{"compound": "Zr₂Ca₃Sb₃", "space_group": "P6₃/mcm, No. 193", "method": "ML-r²SCAN+rVV10", "predicted VBM–CBM gap [eV]": 0.0}
{"compound": "GaTiO₃", "space_group": "P3̄1m, No. 162", "method": "ML-r2SCAN", "predicted VBM–CBM gap [eV]": 2.1}
{"compound": "CeCoGeN", "space_group": "P4/nmm, No. 129", "method": "ML-r2SCAN", "predicted VBM–CBM gap [eV]": 0.0}
{"compound": "Au₅Os(BO₃)₆", "space_group": "P1̄, No. 2", "method": "ML-r2SCAN", "predicted VBM–CBM gap [eV]": 0.4}
{"compound": "LiNiCoRuO₆", "space_group": "R3, No. 146", "method": "ML-r²SCAN+U", "predicted VBM–CBM gap [eV]": 0.2}
{"compound": "ScLa₉Ge₂S₈", "space_group": "Pmma, No. 51", "method": "ML-r2SCAN", "predicted VBM–CBM gap [eV]": 0.0}
{"compound": "CrAs₂", "space_group": "Pnnm, No. 58", "method": "ML-r2SCAN", "predicted VBM–CBM gap [eV]": 0.0}
{"compound": "Mn₁₃Ge₂I₂₄", "space_group": "P1̄, No. 2", "method": "ML-r²SCAN+U+rVV10", "predicted VBM–CBM gap [eV]": 2.0}
{"compound": "La3Ru3Zn8", "space_group": "Immm", "method": "ML-r2SCAN", "predicted VBM–CBM gap [eV]": 0.0}
{"compound": "Mg₂Rh₉Ga", "space_group": "Cmmm, No. 65", "method": "ML-r2SCAN", "predicted VBM–CBM gap [eV]": 0.0}
{"compound": "Au2SiTe3", "space_group": "Cmc21", "method": "ML-r²SCAN+rVV10", "predicted VBM–CBM gap [eV]": 0.2}
{"compound": "Ga₄Sn₃Te₁₂Ir₂Pt₃", "space_group": "P4/mmm, No. 123", "method": "ML-r²SCAN+rVV10", "predicted VBM–CBM gap [eV]": 0.0}